| formula | symmetry | functional | remark | result |
|---|---|---|---|---|
| ScW2N5 | I4mm | ML-DFT-r2SCAN | - | E_form -0.71 eV per atom |
| Si20Ni40B10Pt3Au2 | Cm | ML-DFT-r2SCAN | - | modulus of rigidity 80 GPa |
| In2Hf5B8 | C2/m | ML-DFT-r2SCAN | without LO-TO splitting | ω_max(Γ) 879 cm⁻¹ |
| CrRh4Sc5 | P4/mmm | ML-DFT-r2SCAN | - | modulus of rigidity 59 GPa |